Surrogate-model predictions for known or invented materials (not calculations)

Compound	Space group	System	Method	Energy of formation [eV]
Sr8Co8O23	I4mm	neutral Co vacancy, Co-rich	ML-r²SCAN+U	4.5
Sc2Mg3Ag2	C2/m	neutral Mg vacancy, Mg-rich	ML-r2SCAN	1.2
Lu₂Si₂O₇	Fd3̄m	neutral point defect v_O, under oxygen-rich conditions	ML-r2SCAN	6.7
BiGeTeO6	P-31c	neutral O vacancy, O-rich	ML-r2SCAN	2.1
Te₅P₅As₂	C2/m	neutral point defect v_As, under arsenic-rich conditions	ML-r²SCAN+rVV10	0.5
LaRhSi2	Cmcm	neutral Rh vacancy, Rh-rich	ML-r2SCAN	2.7
Al₅Rh	I4/mcm	neutral point defect v_Al, under aluminum-rich conditions	ML-r2SCAN	1.1
SnFe₂CrC	C2/m	neutral point defect v_C, under carbon-rich conditions	ML-r2SCAN	0.5
Ba₃SiO₅	I4/mcm	neutral point defect v_O, under oxygen-rich conditions	ML-HSE06	6.2
CuOs	P4/mmm	neutral point defect v_Cu, under copper-rich conditions	ML-r2SCAN	1.3
W₂PrSb	Cmmm	neutral point defect v_Sb, under antimony-rich conditions	ML-r2SCAN	3.3
Gd2YAl3Si2O10N2	I41/a	neutral O vacancy, O-rich	ML-r2SCAN	6.5